Estimates, from a fitted model

# ML-estimated Debye temperature [K]; ML-estimated highest zone-center phonon frequency [cm⁻¹]
ZrPd4Ga2 | 240 230
Pd1.0125Mn0.975Te0.6784Sc0.3341 | 210 230
N3Al2SnIn3 | 330 670
Cu0.95Zr0.05 | 340 280
Mg5Si6O4 | 590 570
Tm2TeHg2 | 170 150
Cs2Lu3Fe5O13 | 370 730
ZrNiP | 450 390
Be3Co2Ge6O20Re | 460 1100
SmPt1.4Au0.6Si2 | 280 420
Ba2YNaO6 | 340 780
LaGeRh | 230 230
AgCaMg | 250 230
Ge0.79Sn0.21 | 310 280
SrCr2Sb2 | 210 230
ZrRu2Sn | 420 220
Bi0.91Sb0.09 | 120 110
Si2Dy2Ni4Co | 370 360
Sr0.1Kr0.9 | 83 140
Ni4Sb2.66Sn9.34 | 240 210
C4Zr7Mn | 410 560
H8NdV4 | 530 1400
OsO3 | 380 830
Fe7O3.2S4.8 | 330 550
TaMnSi | 420 460
Ge0.85Sn0.15 (P63/mmc) | 320 290
Rh2SrZn10 | 320 250
Fe0.4Mn0.6Al2O4 (Fd-3m) | 710 800
Ca2Cu2Ni(SeO)2 (I4/mmm) | 250 530
ZnBiSeO (P4/nmm) | 220 440
CsPt13 | 220 200
Co1.27Fe0.73CrGa | 410 260